# ML estimates for materials that may not exist (not first-principles results)

- orthorhombic Zn3Na2S6 (Pbcm), sulfur hopping between interstitial positions, path: the easiest: ML-HSE06 on a learned potential's paths migration barrier E_m 0.78 eV
- Ca3HgTe4 (P-43m), Ca migration by the interstitial mechanism, charge: 2, path: the easiest: ML-HSE06 on a learned potential's paths migration barrier E_m 0.54 eV
- ThBPO3N2 (P21/c), Th migration by the vacancy mechanism, charge: 2, path: the easiest: ML-r2SCAN on a learned potential's paths migration barrier E_m 3.38 eV
- triclinic ordered Sr0.5Ca0.5 (P-1), calcium vacancy diffusion, path: the easiest: ML-r2SCAN on a learned potential's paths migration barrier E_m 0.47 eV
- monoclinic NbYO4 (P2/c), yttrium vacancy diffusion, ion charge: 3, path: the easiest: ML-HSE06 on a learned potential's paths migration barrier E_m 2.53 eV
- orthorhombic TiYSe3 (Pnma), yttrium vacancy diffusion, ion charge: 3, path: the easiest: ML-r2SCAN+U on a learned potential's paths migration barrier E_m 1.68 eV
- orthorhombic AuYOS (P2221), yttrium vacancy diffusion, ion charge: 3, path: the easiest: ML-r2SCAN on a learned potential's paths migration barrier E_m 2.04 eV
- rhombohedral Sc4Am9Ac3O24 (R-3), oxygen vacancy diffusion, ion charge: -2, path: the easiest: ML-HSE06 on a learned potential's paths migration barrier E_m 0.72 eV
- As2Te3 (Pnma), Te migration by the interstitial mechanism, charge: 1, path: the easiest: ML-r2SCAN+rVV10 on a learned potential's paths migration barrier E_m 0.24 eV
- monoclinic MoHfO4 (P2/c), molybdenum vacancy diffusion, ion charge: 2, path: the easiest: ML-HSE06 on a learned potential's paths migration barrier E_m 2.15 eV
- orthorhombic Pd6Ca5P6 (Pmma), calcium hopping between interstitial positions, path: the easiest: ML-r2SCAN on a learned potential's paths migration barrier E_m 0.82 eV
- orthorhombic CaNi2AlTa3O12 (Imma), calcium hopping between interstitial positions, ion charge: 2, path: the easiest: ML-HSE06 on a learned potential's paths migration barrier E_m 1.08 eV